Estimated by a model fitted to DFT

ErMg(110) on a Cu$_{3}$VSe$_{4}$(110) substrate by ML-estimated r²SCAN+rVV10 (remark: this method failed a lab check: work of separation) → work of separation 2.15 J/m²
VIr$_{3}$(111) on a Pa(110) substrate by ML-estimated r²SCAN+rVV10 → work of separation 5.18 J/m²
Pm-3m TbHg(110) on P-3m1 ZrTe2(0001) by ML-estimated r²SCAN+rVV10 → work of separation 1.31 J/m²
tetragonal MoO$_{2}$(100) on a Nb$_{5}$Si$_{3}$(101) substrate by ML-estimated r²SCAN+rVV10 → work of separation 2.59 J/m²
fcc Co(111) on a ZrSe$_{2}$(0001) substrate by ML-estimated r²SCAN+rVV10 (remark: this method failed a lab check: work of separation) → work of separation 1.18 J/m²
LaCuO$_{3}$(10$\bar{1}$4) on a MoC(11$\bar{2}$0) substrate by ML-estimated r²SCAN+rVV10 → work of separation 4.06 J/m²
Zr$_{2}$Se(010) on a CoSi$_{2}$(111) substrate by ML-estimated r²SCAN+rVV10 → work of separation 3.36 J/m²
Fd-3m LaPt2(100) on Fm-3m LiCl(100) by ML-estimated r²SCAN+rVV10 (remark: this method failed a lab check: work of separation) → work of separation 0.79 J/m²
Fd-3m LaNi2(110) on C2/c SrAl4O7(001) by ML-estimated r²SCAN+rVV10 (remark: this method failed a lab check: work of separation) → work of separation 1.8 J/m²
P42/mnm CoGa3(001) on P4/mmm CuAu(110) by ML-estimated r²SCAN+rVV10 → work of separation 2.68 J/m²
MoP(10$\bar{1}$0) on a Co$_{2}$Si(101) substrate by ML-estimated r²SCAN+rVV10 → work of separation 3.95 J/m²
P4/mbm V3B2(100) on Fddd SrN6(001) by ML-estimated r²SCAN+rVV10 (remark: this method failed a lab check: work of separation) → work of separation 2.49 J/m²
ErMg(100) on a HfO$_{2}$(010) (Pbca) substrate by ML-estimated r²SCAN+rVV10 (remark: this method failed a lab check: work of separation) → work of separation 3.03 J/m²
ErAs(100) on a Ti$_{5}$Si$_{4}$(001) substrate by ML-estimated r²SCAN+rVV10 → work of separation 1.89 J/m²
P4/mcc NbTe4(110) on I41/amd ScVO4(101) by ML-estimated r²SCAN+rVV10 (remark: this method failed a lab check: work of separation) → work of separation 0.38 J/m²
Mg$_{3}$NF$_{3}$(100) on a CdSnAs$_{2}$(100) substrate by ML-estimated r²SCAN+rVV10 → work of separation 0.47 J/m²
Pt(111) on MoSi-ended Mo3Si(001) (A15 structure) by ML-estimated r²SCAN+rVV10 (remark: this method has passed no lab check, and failed one on pairs that react) → work of separation 4.85 J/m²
RuAl(110)/ZrO$_{2}$(001) (baddeleyite structure) stack by ML-estimated r²SCAN+rVV10 (remark: this method failed a lab check: a work of adhesion's change between two substrates) → work of separation 1.81 J/m²
AgBr(100) on a CaZn$_{2}$P$_{2}$(0001) substrate by ML-estimated r²SCAN+rVV10 → work of separation 0.68 J/m²
NaO(10$\bar{1}$0) on a Rb$_{2}$Te(110) substrate by ML-estimated r²SCAN+rVV10 → work of separation 0.88 J/m²
P63/mmc Mo2GaC(10-10) on Fm-3m NaBr(110) by ML-estimated r²SCAN+rVV10 (remark: this method failed a lab check: work of separation) → work of separation 0.33 J/m²
cubic GeTe(110) on a Ba$_{2}$PdF$_{6}$(100) substrate by ML-estimated r²SCAN+rVV10 → work of separation 0.31 J/m²
LiTl(100) on a Mo$_{2}$C(111) substrate by ML-estimated r²SCAN+rVV10 → work of separation 2.53 J/m²
Sr(001) on Ca-ended CaSnO3(010) (orthorhombic perovskite structure) by ML-estimated r²SCAN+rVV10 (remark: this method failed a lab check: a work of adhesion's change between two substrates) → work of separation 1.1 J/m²
Rh(001) on V-ended SrVO3(001) (cubic perovskite structure) by ML-estimated r²SCAN+rVV10 (remark: this method has passed no lab check, and failed one on pairs that react) → work of separation 2.16 J/m²
Fm-3m Rh(100) on I-4 ZnGa2Se4(100) by ML-estimated r²SCAN+rVV10 (remark: this method failed a lab check: work of separation) → work of separation 2.34 J/m²
SrGa$_{4}$(112) on a TiAl(110) substrate by ML-estimated r²SCAN+rVV10 → work of separation 2.16 J/m²
P4/mmm CuAu(110) on I4/mcm Zr2Si(101) by ML-estimated r²SCAN+rVV10 → work of separation 3.38 J/m²
LaSeF(10$\bar{1}$0) on an orthorhombic CsPbBr$_{3}$(010) substrate by ML-estimated r²SCAN+rVV10 → work of separation 0.48 J/m²
NdTe(100) on a PmPo(100) substrate by ML-estimated r²SCAN+rVV10 → work of separation 1.48 J/m²
Fm-3m TiC(100) on Fm-3m Pd(100) by ML-estimated r²SCAN+rVV10 → work of separation 3.11 J/m²
Al(100) on a NiAs(10$\bar{1}$1) substrate by ML-estimated r²SCAN+rVV10 → work of separation 2.48 J/m²